These calculated values have been blurred a little, so none is exact

o-hafnium oxide (Pca2$_1$), $\mathrm{N_{O}}$-$\mathrm{Ti_{Hf}}$ pair; approximate HSE06; (2-/3-) CTL above the VBM 5.61 eV